Crystal & Space group & Theory & Result \\
\hline
ZnCa$_2$Sb & Amm2 & ML-r²SCAN+rVV10 & elastic constant C$_{66}$ 40.2 GPa \\
In$_8$Mn$_4$Tb & I4/mmm & ML-DFT (r2SCAN) & mean acoustic wave velocity 2.34 km s⁻¹ \\
In$_5$Cu$_2$Ti$_4$ & I4/mmm & ML-DFT (r2SCAN) & crystal density 7.39 g/cm^3 \\
ZnBa$_2$SbAs & P2$_1$/m & ML-r²SCAN+rVV10 and r²SCAN & polaron-renormalized hole effective mass 0.263 m0 \\
Cu$_2$K$_3$RbAs$_2$ & P$\bar{1}$ & ML-r²SCAN+rVV10 shifted to the HSE06 gap & photon energy at which the direct absorption coefficient reaches 10 μm⁻¹ 2.51 eV \\
TcIrO$_4$ & I4$_1$md & ML-r²SCAN+SOC & valence-band spin splitting Δ$_v$ 11.11 meV \\
Hf3Te4 & P63/m & ML-DFT (r2SCAN) & interband imaginary permittivity ε″ at 1.5 eV 10.7 \\
WBe$_2$Ge & I4/mmm & ML-DFT (r2SCAN) & cohesive energy per atom 4.69 eV/atom \\